Machine-learning estimates, not calculations

polar orthorhombic HfO2, complex of indium in place of one hafnium atom and scandium replacing a hafnium atom / surrogate HSE06 / binding energy for In_Hf(+1) + Sc_Hf(+1) → In_Hf–Sc_Hf(+2): 0.71 eV